Mg2PdMo9 (P4/mmm) by ML-DFT (r2SCAN) => energy of formation 0.1 eV/atom
ZrTa2Be2C4 (R-3m), (01-15) surface by ML-DFT (LDA) => surface energy 2.3 J/m2
Ba7SiN6 (Pbcn), (100) surface by ML-DFT (r2SCAN) => surface energy 0.5 J/m2
K2ZnMo2O8 (P-3m1) by ML-r²SCAN+U => shear modulus 19 GPa